Estimates, from a fitted model

Columns: ML-estimated in-plane lattice constant [Å]; ML-estimated enthalpy of formation from the elements [eV/atom]; ML-estimated thermal conductivity [W/(m K)]; ML-estimated volume per atom [Å³]
CuSnAsO (P4/nmm) 3.877 -0.65 5.6 17.8
InSc (P4/mmm) 3.305 -0.54 31.9 23
Ti₄Cu₁.₉₂Mn₀.₀₈O (Fd3̄m) 12.51 -0.9 3.66 13.4
Ti₀.₇₅Hf₀.₂₅B₂ (P6/mmm) 3.188 -1.1 93 8.9
AgSn₀.₅₁Sb₀.₄₉Se₂ (Fm3̄m) 6.207 -0.27 0.386 25
Re₀.₄₁Mo₀.₅₉ (I4̄3m) 7.54 0.01 15.5 15.2
Ba₀.₈₅Ce₀.₁₅ (Fm3̄m) 7.59 0.00 2.96 59
Sr4NdZn3O12 (R-3m) 6.59 -2.3 1.41 13.9
Na₀.₅₈Fe₁.₄₂OHSe (P4/nmm) 3.986 -1.0 2.40 14.1
Al₁₀Fe₂Ca (P4/nmm) 9.61 -0.26 5.6 16.3
Ge₂Sn₅ (P4/mbm) 7.12 0.02 26.8 28
Rb₃Sr₂C₆N₆O₆F (P6₃/m) 8.28 -1.4 1.21 14.8
Mo₀.₃₈Pd₁.₆₂Se₄ (P6₃/mmc) 5.914 -0.33 2.69 21
Al₅HfCe₃ (P6₃/mcm) 9.06 -0.50 6.3 23
Mn₃Se (Pm3̄m) 4.052 -0.30 5.6 15.1
SnZnSr (P6₃mc) 4.617 -0.51 2.36 27
NaY₃GeS₇ (P6₃) 9.58 -1.8 1.21 21
Eu0.69Pb0.31O (Fm-3m) 5.158 -2.7 1.81 17.2
FeCsO₂ (R3̄m) 4.940 -1.8 3.03 18.7
Pd₄ZrLuGe₂ (R3̄m) 6.201 -0.9 8.0 16.7
Mn₂TaLaO₆ (R3) 5.467 -2.9 2.05 12.5
CoGaYb₃S₇ (P6₃) 9.78 -1.6 1.33 20
MnPr₂SrO₅ (P4/mbm) 7.78 -3.2 2.07 14.7
Cs₀.₀₄₉₆K₀.₉₄₂₄Gd₀.₀₃Al₁.₀₉₆S₂ (R3̄m) 10.36 -1.6 1.58 26
YCu3O9N3 (P63cm) 10.08 -0.9 1.89 12.5
PtAlLaN (P4/nmm) 4.003 -1.3 12.0 17.2
Hg₃AsFO₄ (P2₁3) 8.30 -1.0 1.02 14.8
As₂₄Ti₅ (I4̄3m) 8.67 -0.34 2.62 19.1
Pt₂CaSi₂ (P4/nmm) 4.192 -0.9 26.1 17.2
CuInSi₂ (P4/nmm) 4.396 0.02 40.6 17.6